Within ML-r2SCAN+rVV10, monoclinic SnDy6Sb5 in C2/m is found to have an E_coh per atom of 5.0 eV atom⁻¹. Within ML-r²SCAN, CaHg2O3 in C2/m is found to have an E_coh per atom of 3.3 eV atom⁻¹. monoclinic SnAuRbTe3 in P2/c was studied in ML-r2SCAN+rVV10, where its E_coh per atom equals 3.1 eV atom⁻¹. Within ML-r²SCAN, AgScTe2 in R3m is found to have an E_coh per atom of 3.8 eV atom⁻¹. Within ML-r²SCAN, tetragonal VNbRb6O8 in I-42m is found to have an E_coh per atom of 4.6 eV atom⁻¹. triclinic Pb3V5Ti2N5O15 in P-1 was studied in ML-r2SCAN+rVV10, where its E_coh per atom equals 5.8 eV atom⁻¹. Fr2PBr5 in I4mm was studied in ML-r2SCAN+rVV10, where its E_coh per atom equals 2.8 eV atom⁻¹. monoclinic AlPt4Ge3 in Cm was studied in ML-r²SCAN, where its E_coh per atom equals 5.3 eV atom⁻¹.